Estimates for ideal, clean interfaces

Calculations on Pm-3m TmAu(110) on I4/mmm Sr2ZnN2(110) with estimated r2SCAN+rVV10 (remark: this method failed a lab check: work of separation) yield a work of separation of 1.75 J/m².

Calculations on a film of HfSiS(001) [P4/nmm] on GaF3(01-12) [R-3c] with estimated r2SCAN+rVV10 (remark: this method failed a lab check: work of separation) yield a work of separation of 0.77 J/m².

Calculations on a CuAu(101) coating on calcium hexaboride-structured LaB6(111) with estimated r2SCAN+rVV10 (remark: this method has passed no lab check, and failed one on pairs that react) yield a work of separation of 1.65 J/m².

With estimated r2SCAN+rVV10, we obtain for R-3m RbDyS2(10-11) on Fm-3m Ar(111) a work of separation of 0.09 J/m².

Calculations on a film of NbSe3(001) [P21/m] on LiOH(001) [P4/nmm] with estimated r2SCAN+rVV10 (remark: this method failed a lab check: work of separation) yield a work of separation of 0.23 J/m².

With estimated r2SCAN+rVV10, we obtain for a film of Hf3AlN(010) [Cmcm] on SrZnO2(001) [Pnma] (remark: this method failed a lab check: work of separation) a work of separation of 3.27 J/m².

With estimated r2SCAN+rVV10, we obtain for I4/mmm In(110) on P-4m2 Si3Ge(112) [diamond structure (110)] (remark: this method failed a lab check: work of separation) a work of separation of 1.52 J/m².

Calculations on a film of HfW2(111) [Fd-3m] on TmTl(111) [Pm-3m] with estimated r2SCAN+rVV10 yield a work of separation of 3.85 J/m².

Calculations on a film of TiSe2(0001) [P-3m1] on LaMg2(111) [Fd-3m] with estimated r2SCAN+rVV10 yield a work of separation of 2.03 J/m².

Calculations on a film of Hf3Te2(001) [I4/mmm] on CuSbS2(001) [Pnma] with estimated r2SCAN+rVV10 (remark: this method failed a lab check: work of separation) yield a work of separation of 0.37 J/m².

Calculations on a film of NbSe2(0001) [P63/mmc] on ZnTe(110) [F-43m] with estimated r2SCAN+rVV10 (remark: this method failed a lab check: work of separation) yield a work of separation of 0.25 J/m².

Calculations on a film of FeRh(110) [Pm-3m] on Mg2Si(110) [Fm-3m] with estimated r2SCAN+rVV10 (remark: this method failed a lab check: work of separation) yield a work of separation of 2.48 J/m².

Calculations on a film of BaSnO3(110) [Pm-3m] on PbTiO3(110) [Pm-3m] with estimated r2SCAN+rVV10 yield a work of separation of 3.04 J/m².

Calculations on a film of MgV2O6(001) [C2/m] on GdNbO4(010) [C2/c] with estimated r2SCAN+rVV10 yield a work of separation of 0.71 J/m².

Calculations on a film of Si2CN4(100) [Aea2] on Rb2Se(111) [Fm-3m] with estimated r2SCAN+rVV10 yield a work of separation of 0.33 J/m².

Calculations on a film of TiAl3(001) [I4/mmm] on Rh(100) [Fm-3m] with estimated r2SCAN+rVV10 yield a work of separation of 6.41 J/m².

With estimated r2SCAN+rVV10, we obtain for a film of Ta2C(01-11) [P-3m1] on Cu2O(110) [Pn-3m] (remark: this method failed a lab check: work of separation) a work of separation of 2.93 J/m².

Calculations on a film of ScNi2(110) [Fd-3m] on InP(110) [F-43m] with estimated r2SCAN+rVV10 (remark: this method failed a lab check: work of separation) yield a work of separation of 2.93 J/m².

Calculations on a film of Bi2GeTe4(0001) [R-3m] on CaPtO3(010) [Cmcm] with estimated r2SCAN+rVV10 yield a work of separation of 0.79 J/m².

Calculations on a film of CdF2(111) [Fm-3m] on PbTe(100) [Fm-3m] with estimated r2SCAN+rVV10 yield a work of separation of 0.45 J/m².

With estimated r2SCAN+rVV10, we obtain for a film of TaAs(001) [I41md] on DyCl3(010) [Cmcm] (remark: this method failed a lab check: work of separation) a work of separation of 0.88 J/m².

Calculations on Sc(0001) on HfC(110) (rock salt structure) with estimated r2SCAN+rVV10 (remark: this method has passed no lab check, and failed one on pairs that react) yield a work of separation of 4.59 J/m².

Calculations on a film of Ta2C(0001) [P-3m1] on BiOBr(001) [P4/nmm] with estimated r2SCAN+rVV10 (remark: this method failed a lab check: work of separation) yield a work of separation of 0.74 J/m².

With estimated r2SCAN+rVV10, we obtain for a film of Pt2Si(112) [I4/mmm] on WC(10-10) [P-6m2] a work of separation of 3.18 J/m².

With estimated r2SCAN+rVV10, we obtain for a film of Ni2Si(100) [Pnma] on Nb(110) [Im-3m] a work of separation of 4.18 J/m².

With estimated r2SCAN+rVV10, we obtain for a film of SrNb4O6(001) [P4/mmm] on TaN(11-20) [P-62m] a work of separation of 1.92 J/m².

Calculations on a Li(110) coating on ZrO2(210) (polar orthorhombic hafnia type) with estimated r2SCAN+rVV10 (remark: this method failed a lab check: a work of adhesion's change between two substrates) yield a work of separation of 1.5 J/m².

Calculations on a film of MoTe2(0001) [P63/mmc] on 6H SiC(0001)A with estimated r2SCAN+rVV10 yield a work of separation of 0.61 J/m².

With estimated r2SCAN+rVV10, we obtain for Pnnm FeSe2(001) on I-42m Zr3GeO8(101) a work of separation of 0.93 J/m².

With estimated r2SCAN+rVV10, we obtain for a film of ScSb(100) [Fm-3m] on RbTmO2(10-11) [R-3m] (remark: this method failed a lab check: work of separation) a work of separation of 0.41 J/m².

Calculations on a film of NbP(001) [I41md] on Cs(100) [Im-3m] with estimated r2SCAN+rVV10 yield a work of separation of 0.77 J/m².

With estimated r2SCAN+rVV10, we obtain for a film of TaTe4(110) [P4/mcc] on BAsO4(100) [I-4] (remark: this method failed a lab check: work of separation) a work of separation of 0.25 J/m².